Neural-network predictions for materials that may not exist (not first-principles results).

SiBrCl2 (C2/m) by ML-HSE06 → estimated band gap 5.83 eV
Mg₂Sc₂Se₅ (P2/m, monoclinic) by ML-HSE06 → estimated band gap 1.86 eV